- TaTi3 in Pmmn, neutral Ti vacancy, at the Ti-rich extreme: ML-DFT-r2SCAN ΔEf 2.5 eV
- C7H7Ag2BrO8S in P-1, neutral C vacancy, C-rich: ML-r2SCAN+rVV10 ΔEf 0.3 eV
- CaCuPb3 in Cmmm, neutral Cu vacancy, at the Cu-rich extreme: ML-DFT-r2SCAN ΔEf 0.0 eV
- Ba2O5Te in C2/c, neutral Ba vacancy, at the Ba-rich extreme: ML-DFT-r2SCAN ΔEf 9.3 eV
- U2Mn2Zn3Cd12Te15Se6 in R3, neutral Cd vacancy, Cd-rich: ML-r2SCAN+rVV10 ΔEf 1.3 eV
- Fe4Ga4La3 in Immm, neutral Ga vacancy, at the Ga-rich extreme: ML-DFT-r2SCAN ΔEf 1.8 eV
- Ga2Pd2Sc in P4/nmm, neutral Ga vacancy, at the Ga-rich extreme: ML-DFT-r2SCAN ΔEf 1.4 eV
- Cu3Mg8Rh12Si in R-3m, neutral Mg vacancy, at the Mg-rich extreme: ML-DFT-r2SCAN ΔEf 3.0 eV
- BaAl2O4 in P21/c, neutral O vacancy, O-rich: ML-DFT-HSE06 ΔEf 6.3 eV
- CoGaLa2Sn in P4/mmm, neutral La vacancy, at the La-rich extreme: ML-DFT-r2SCAN ΔEf 2.7 eV
- Na8P4Ti in Fd-3m, neutral Ti vacancy, at the Ti-rich extreme: ML-DFT-r2SCAN ΔEf 4.8 eV
- Ga3Ge2O14SbSr3 in P-1, neutral Ge vacancy, at the Ge-rich extreme: ML-DFT-r2SCAN ΔEf 9.4 eV
- Cu2MgGeTeSe3 in Cm, neutral Cu vacancy, Cu-rich: ML-r2SCAN+rVV10 ΔEf 0.2 eV
- K2O3Si in P2_1/c, neutral Si vacancy, at the Si-rich extreme: ML-DFT-r2SCAN ΔEf 11.9 eV
- Cu2Ga6Ir4O23 in P4_2/mnm, neutral O vacancy, at the O-rich extreme: ML-DFT-r2SCAN ΔEf 1.1 eV
- Co2NbSi2V in P-4m2, neutral Co vacancy, at the Co-rich extreme: ML-DFT-r2SCAN ΔEf 2.9 eV
- CoZnB in Cmcm, neutral B vacancy, B-rich: ML-DFT-r2SCAN ΔEf 0.9 eV
- GeO6S2 in P2_1/c, neutral S vacancy, at the S-rich extreme: ML-DFT-r2SCAN ΔEf 4.7 eV
- As2Ni3O8 in P2_1/c, neutral O vacancy, at the O-rich extreme: ML-DFT-r2SCAN ΔEf 2.5 eV
- ClHO3 in P2_12_12_1, neutral Cl vacancy, at the Cl-rich extreme: ML-r2SCAN+rVV10 ΔEf 2.2 eV
- CuIrNiZn in F-43m, neutral Cu vacancy, at the Cu-rich extreme: ML-DFT-r2SCAN ΔEf 1.0 eV
- As6BaSr in Cm, neutral As vacancy, at the As-rich extreme: ML-r2SCAN+rVV10 ΔEf 0.7 eV
- Ce3Ge4Mn4 in Immm, neutral Ce vacancy, at the Ce-rich extreme: ML-DFT-r2SCAN ΔEf 3.2 eV
- Ba2BiH6Li2PtZn in P1, neutral Ba vacancy, at the Ba-rich extreme: ML-r2SCAN+rVV10 ΔEf 3.6 eV